Estimates, from a fitted model

ML-estimated atomic volume [Å³/atom]:
Cu0.88InK0.1S0.75Te1.25, 26.5
Pd3S2Li, 15.82
MnLaGe2S6, 22.1
Cu2ZrTe2S, 22.4
Ta8CrH6S4, 12.42
SmHg3, 23.4
Hg3Bi2Se2Cl8, 27.3
Pd2MgAl3, 15.72
SbTl3Se3, 29.5
K2P2Mg2O17, 14.73
LiGaSnS4, 23.0
Cl5O10Te4Y3, 19.75
Lu3Yb3N, 27.5
Hg7Br2O3, 23.3
Lu2NiB6, 9.92
Sr9Sc38, 29.6
Ca3Si8As14, 22.4
GeRh2I10, 37.0
Ho(GaSe2)3, 24.8
NaCdAl3O6, 11.70
Rb2CuH4O2F4, 12.89
YbCuH2, 11.23
Na2Li6Zr3H5F25, 10.92
Ba2Co0.8Ni0.2O6H6, 10.79
SrPt3O4, 12.70
AgYSiO3F2, 12.59
C10H8Cl2CdP2, 13.23
BaLiHf2F11, 13.32
Zn3H16Hf3Te4P2O14, 13.45
Na2In5B3O13, 11.47
Zn2MoF6, 12.71
K2PSn, 32.0